Surrogate-model predictions

Compound & Symmetry & System & Method & Remark & Result \\
\hline
Si2N2O & Cmc21 & Ba on Si's site next to interstitial Na & ML-predicted DFT-HSE06 & - & binding energy (positive if they attract) (Ba_Si(-2) + Na_i(+1) → Ba_Si–Na_i(-1)) 2.23 eV \\
CaF2 & Fm-3m & Br on F's site next to interstitial Cr & ML-predicted DFT-HSE06 & - & binding energy (positive if they attract) (Br_F(+1) + Cr_i(+2) → Br_F–Cr_i(+3)) 0.43 eV \\
ordered Hf0.5Zr0.5O2 & Pc, No. 7 & (Ba(Hf)–Al(Zr)) defect complex, ordered mixed crystal & ML-estimated DFT-HSE06 & - & binding energy (positive if they attract) (Al_Zr(0) + Ba_Hf(0) → Al_Zr–Ba_Hf(0)) 1.51 eV \\
2H-AlN & - & (Si(Al)–Mn(Al)) defect complex & ML-estimated DFT-HSE06 & - & binding energy (positive if they attract) (Mn_Al(+2) + Si_Al(+1) → Mn_Al–Si_Al(+3)) -1.09 eV \\
rutile SnO2 & - & (Vac(O)–Mg(Sn)) defect complex & ML-estimated DFT-HSE06 & - & binding energy (positive if they attract) (Fermi level at the conduction band's bottom) 1.51 eV \\
wurtzite ZnO & P63mc, No. 186 & (Ni(i)–Na(Zn)) defect complex & ML-estimated DFT-HSE06 & - & binding energy (positive if they attract) (Na_Zn(-1) + Ni_i(+1) → Na_Zn–Ni_i(0)) 0.88 eV \\
diamond cubic Si & Fd-3m, No. 227 & (Ni(i)–S(Si)) defect complex & ML-DFT-HSE06 & - & binding energy (positive if they attract) (Fermi level at the valence band's top) 0.05 eV \\
hexagonal La2O3 & P-3m1, No. 164 & Zr interstitial migration, net charge +4 & surrogate DFT-r2SCAN & - & migration barrier 1.68 eV \\
4H-SiC & P63mc & Ge on Si's site next to interstitial Ni & ML-estimated DFT-HSE06 & - & binding energy (positive if they attract) (Ge_Si(0) + Ni_i(-1) → Ge_Si–Ni_i(-1)) 0.07 eV \\
zinc-blende Si0.5Ge0.5 & F-43m, No. 216 & (Vac(Si)–N(Ge)) defect complex, ordered mixed crystal & surrogate DFT-HSE06 & shallow levels aren't counted & transition level above valence band (0/-1) 0.34 eV \\
α-GaN & - & (F(i)–Mo(Ga)) defect complex & estimated DFT-HSE06 & shallow levels aren't counted & transition level above valence band (0/-1) 2.94 eV \\
beta-Si3N4 & P63/m & Ga on N's site next to Nb on Si's site & estimated DFT-HSE06 & - & binding energy (positive if they attract) (Ga_N(+2) + Nb_Si(+1) → Ga_N–Nb_Si(+3)) 0.25 eV \\